# Approximate values from a learned model for known or invented materials (not calculations)

Formula, Space group, Case, Functional, Remark, Result
P(010)/InGaSb2(001) [zincblende (100)], -, -, ML-r²SCAN+rVV10 with HSE06 band edges, -, band offset VBM(P) − VBM(InGaSb2) -0.2 eV
amorphous Ni46Zr36Ba18 oxide, -, -, ML-DFT (r2SCAN), a learned potential made the glass, static relative permittivity 16
tetragonal V4FeO12, "I4122, no. 98", -, ML-hybrid DFT (HSE06), -, high-frequency dielectric constant ε∞ 4.7
a-Ho0.7Zr0.3O1.41N0.16/Ge, -, -, ML-r²SCAN with hybrid band edges, a learned potential made the glass; this method failed a lab check; 4f levels left out, band offset CBM(Ho0.7Zr0.3O1.41N0.16) − CBM(Ge) 2.3 eV
"Ta2O5(100) on top of tetragonal GeO2(100), lattice match 2", -, -, ML-r²SCAN+rVV10, this method failed a lab check, interfacial work of separation 1.4 J/m2
trigonal Ir3RuLa2, "P-3m1, no. 164", "neutral vacant Ir site (VIr), Ir-rich", ML-DFT (r2SCAN), -, E_f 1.3 eV
rhombohedral Ir2Mn2N, "R-3m, no. 166", -, ML-DFT (r2SCAN), -, enthalpy of formation -0.3 eV atom⁻¹
orthorhombic W19KN30, "Amm2, no. 38", "neutral vacant N site (VN), N-rich", ML-DFT (r2SCAN), -, E_f 0.7 eV
amorphous Se71Ta21Ti8 oxynitride with 38% N, -, -, ML-DFT (r2SCAN), a learned potential made the glass, formation energy E_f -1.4 eV atom⁻¹
orthorhombic Rh3Ga5In3Zr, "Cmmm, no. 65", -, ML-DFT (r2SCAN), -, shear elastic modulus 49 GPa
Li2CN2, I4/mmm, Co on Li's site, ML-r²SCAN with HSE06 band edges, further charges may be stable, (1+/0) charge transition level above the VBM 2.8 eV
orthorhombic ZnNiHf, "Pnma, no. 62", "neutral vacant Zn site (VZn), Zn-rich", ML-DFT (r2SCAN), -, E_f 1.8 eV
tetragonal TeHg2In2, "I4/mmm, no. 139", -, ML-PBEsol+SOC, -, electrical resistivity at 300 K 36 μΩ-cm
cubic GeSi53, "F-43m, no. 216", -, ML-hybrid DFT (HSE06), -, predicted E_gap 1.0 eV
In0.0625Al0.0625Ga0.875P/Al0.9375Ga0.0625As on Ge(110), -, -, ML-HSE06+SOC, this method failed a lab check, band offset CBM(Al0.9375Ga0.0625As) − CBM(In0.0625Al0.0625Ga0.875P) 0.0 eV
orthorhombic Pd4Y3As4(001) surface, "Immm, no. 71", -, ML-DFT (r2SCAN), -, vacuum work function 3.3 eV
orthorhombic NbHo4ClO8, "C2221, no. 20", -, ML-DFT (r2SCAN), -, mh 2.5 m_0
orthorhombic GaTa2BTe4O16, "Pca21, no. 29", at 300 K, ML-DFT (r2SCAN), -, lattice thermal conductivity κ_pure of isotopically pure material 1.6 W m-1 K-1
amorphous Ti52As48 oxide, -, -, ML-hybrid DFT (HSE06), a learned potential made the glass, predicted bandgap with tail states 4.2 eV
tetragonal SnMgCu2Te4, "I-42m, no. 121", -, ML-r²SCAN+rVV10, -, "Tr(κL)/3 of the isotopically pure material at room temperature (BTE, r2SCAN functional) 6 W m-1 K-1"
rhombohedral TiNa2SO6, "R3, no. 146", "neutral vacant O site (VO), O-rich", ML-DFT (r2SCAN), -, E_f 2.8 eV
amorphous hafnium lead germanium silicon oxide (Hf0.42Pb0.24Ge0.23Si0.11O1.76), -, -, ML-r²SCAN+rVV10, a learned potential made the glass, mass density (ρ) 7.2 g/cm^3
ML BiOBr in contact with Ca2N, -, -, ML-r²SCAN+rVV10, -, ideal work of separation (unrelaxed) 1.6 J/m2
hexagonal Mg3Ho, "P63/mmc, no. 194", -, "ML-r²SCAN, quasi-harmonic to first order", -, average linear CTE at room temperature (r2SCAN) 16 ppm/K
rhombohedral IrMnF6, "R-3, no. 148", -, ML-hybrid DFT (HSE06), -, predicted E_gap 1.7 eV
LiI(110)/RbHoSe2(10-14), -, -, ML-r²SCAN+rVV10 with HSE06 band edges, 4f levels left out, band offset VBM(LiI) − VBM(RbHoSe2) -0.9 eV
tetragonal In2AsN(103) surface, "P41212, no. 92", -, ML-DFT (r2SCAN), -, vacuum work function 4.9 eV
trigonal Al3K8H17(11-20) surface, "P3m1, no. 156", -, ML-DFT (r2SCAN), -, ionisation energy 4.4 eV
amorphous Al59Y22Si19 oxide, -, -, ML-DFT (r2SCAN), a learned potential made the glass, static relative permittivity 10
cubic SiCrZn2, "Fm-3m, no. 225", -, ML-DFT (r2SCAN), -, predicted E_gap 0.0 eV
NiLa3Mg2Zn3As6, R3, -, ML-DFT (r2SCAN), -, predicted E_gap 0.0 eV
ZrGe/Ga2AsP(001), -, -, ML-r²SCAN with HSE06 band edges, this method failed a lab check, Ec − EF at the interface 1.0 eV